Rough figures, taken from calculations and perturbed at random

Task: estimate the approximate HSE06 result for substitutional scandium on the hafnium sublattice paired with scandium at a hafnium site in HfO2 (Pca21).
Answer: binding energy (positive if they attract) (between neutral defects) 1.09 eV